Output of a DFT surrogate for known or invented materials (not simulated directly):

Within ML-QSGW, Ca2Y3Cl8 [C2/m] is found to have a predicted VBM–CBM gap of 1.90 eV. ZnSn2Cl6 [P-1] was studied in ML-PBE0, where its predicted VBM–CBM gap equals 4.88 eV. ThCr2Si2-type LaPd2As2 was studied in ML-DFT-HSE06, where its predicted VBM–CBM gap equals 0.00 eV. Within ML-DFT-HSE06, RaTeS2 [Pm] is found to have a predicted VBM–CBM gap of 1.52 eV. Ca2CoGe2O7 [P-42_1m] was studied in ML-DFT-HSE06, where its predicted VBM–CBM gap equals 3.47 eV. Within ML-DFT-HSE06, Rb2AgRhBr6 [P-3m1] is found to have a predicted VBM–CBM gap of 2.38 eV. Within ML-DFT-HSE06, Cu31O16 [R-3m] is found to have a predicted VBM–CBM gap of 0.05 eV. Within ML-DFT-HSE06, ScNb3O9 [C2/c] is found to have a predicted VBM–CBM gap of 5.26 eV. Sn3O2I2 [C2/m] was studied in ML-DFT-HSE06, where its predicted VBM–CBM gap equals 1.68 eV. ZrNb2Ge2MoPd5 [Pmma] was studied in ML-DFT-HSE06, where its predicted VBM–CBM gap equals 0.00 eV. LiAl5Se8 [C2] was studied in ML-DFT-HSE06, where its predicted VBM–CBM gap equals 2.85 eV. Cu2MnTiS4 [I-42m] was studied in ML-GW (G0W0 from r2SCAN), where its predicted VBM–CBM gap equals 1.35 eV.